Estimates for ideal, clean interfaces

Q: What does surrogate r2SCAN+rVV10 give for R-3m Bi3Se4(0001) on Fm-3m Pt(100)?
A: The work of separation is 2.29 J/m2.

Task: estimate the surrogate r2SCAN+rVV10 result for tetragonal Ta2Se(001) deposited on rhombohedral NaInS2(10-14) (remark: this method failed a lab check: work of separation).
Answer: work of separation 0.38 J/m2

Task: estimate the surrogate r2SCAN+rVV10 result for tetragonal TiH2(112) deposited on tetragonal PdS(100) (remark: this method failed a lab check: work of separation).
Answer: work of separation 2.36 J/m2

Task: estimate the surrogate r2SCAN+rVV10 result for P4/mmm MnGa(001) on Fm-3m TbN(100) (remark: this method failed a lab check: work of separation).
Answer: work of separation 2.45 J/m2

Q: What does surrogate r2SCAN+rVV10 give for Im-3m Na(110) on R-3m RbTmS2(10-14) (remark: this method failed a lab check: work of separation)?
A: The work of separation is 0.69 J/m2.

Q: What does surrogate r2SCAN+rVV10 give for cubic ScPt(110) deposited on orthorhombic SrSn(010)?
A: The work of separation is 1.44 J/m2.

Task: estimate the surrogate r2SCAN+rVV10 result for orthorhombic NbB(001) deposited on tetragonal Si3Ge(112) [diamond structure (110)] (remark: this method failed a lab check: work of separation).
Answer: work of separation 3.21 J/m2

Q: What does surrogate r2SCAN+rVV10 give for P63/mmc Hf(0001) on I-42d AgAlTe2(103) (remark: this method failed a lab check: work of separation)?
A: The work of separation is 2.26 J/m2.

Task: estimate the surrogate r2SCAN+rVV10 result for cubic FeNi3(111) deposited on fcc Al(111).
Answer: work of separation 3.81 J/m2

Task: estimate the surrogate r2SCAN+rVV10 result for cubic PtSn2(110) deposited on rhombohedral BiFeO3(11-20) (remark: this method failed a lab check: work of separation).
Answer: work of separation 0.97 J/m2

Q: What does surrogate r2SCAN+rVV10 give for P4/nmm Ta2Se(001) on P63/mmc NiSb(10-10)?
A: The work of separation is 0.42 J/m2.

Task: estimate the surrogate r2SCAN+rVV10 result for orthorhombic BaAg2(011) deposited on cubic Fe3O4(111).
Answer: work of separation 1.48 J/m2